Estimated by a model fitted to DFT

Within ML-estimated r²SCAN+rVV10, I-4 ZnIn2Se4(100) on Fd-3m MgAl2O4(100) is found to have a W_sep of 1.1 J m-2.

rhombohedral InSe(0001) covered by Ir2Si(001) was studied in ML-estimated r²SCAN+rVV10 (remark: this method failed a lab check: work of separation), where its W_sep equals 0.7 J m-2.